Approximate values: calculated results with some random noise added.

The value we adopt for the approximate HSE06 metastable donor ionization energy (+/0) of Zr on Si's site next to interstitial H in α-quartz SiO2 (P3221) is about 2.1 eV.
For the sulfur–titanium complex (S_O–Ti_Hf) in monoclinic hafnium oxide, we find the approximate HSE06 metastable donor ionization energy (+/0) to be about 4.14 eV.
Method: approximate HSE06; property: metastable (0/−) CTL below the CBM; structure: the gallium–gallium complex (Ga_Hf–Ga_Hf) in HZO (Pc, modeled as an ordered alloy) (remark: the host may rearrange around Ga_Hf–Ga_Hf(0)); value: about 4.2 eV.
[approximate HSE06] The metastable donor ionization energy (+/0) for F on O's site next to interstitial H in wurtzite ZnO (P63mc) is about 1.42 eV.
Checked the approximate HSE06 metastable (2+/+) CTL below the CBM for the indium–sulfur complex (In_Hf–S_O) in m-hafnium oxide (remark: a level of In_Hf–S_O may be missing) and got about 4.8 eV.
With approximate HSE06, the metastable donor ionization energy (+/0) for a silicon dopant on an yttrium site (Si_Y) in cubic yttrium oxide (Ia-3) is about 0.89 eV.
The approximate HSE06 data give the metastable (−/2−) CTL below the CBM for the carbon–oxygen complex (C_Al–O_i) in alpha-alumina (R-3c) as about 2.07 eV.
System: Si on Zr's site next to Si on Zr's site in monoclinic ZrO2 (P21/c) (remark: some electrons of Si_Zr–Si_Zr(-2) may be the host's own); functional: approximate HSE06; metastable (−/2−) CTL below the CBM: 0.4 eV.
Approximate HSE06 predicts the metastable (2+/+) CTL below the CBM for the germanium–nitrogen complex (Ge_In–N_O) in bixbyite indium oxide (Ia-3) to be about 1.27 eV.
For reference, the approximate HSE06 metastable (5+/4+) CTL below the CBM for S on O's site next to interstitial Li in beta-Ga2O3 (C2/m) (remark: S_O–Li_i(+5) may not be converged) is 2.6 eV.
For the nitrogen–yttrium complex (N_O–Y_Hf) in HZO (Pc, modeled as an ordered alloy), approximate HSE06 gives the metastable (−/2−) CTL below the CBM as 3.88 eV.
The approximate HSE06 value of the metastable (4+/3+) CTL below the CBM for S on N's site next to interstitial N in wurtzite AlN (P63mc) (remark: S_N–N_i(+4) has rearranged away from the named sites; S_N–N_i(+4) may not be converged) is 4.22 eV.
The entry for the gallium–lanthanum complex (Ga_Hf–La_Zr) in HZO (Pc, modeled as an ordered alloy) (remark: the host may rearrange around Ga_Hf–La_Zr(0)) records the approximate HSE06 metastable (0/−) CTL below the CBM as 4.32 eV.
In the approximate HSE06 description of the yttrium–vacancy complex (Y_Hf–Va_O) in hafnium oxide (Pca21), the metastable (2−/3−) CTL below the CBM is about 0.81 eV.
Applied to the vacancy–hydrogen complex (Va_Zr–H_i) in monoclinic zirconia, approximate HSE06 gives the metastable (2−/3−) CTL below the CBM as 4.02 eV.
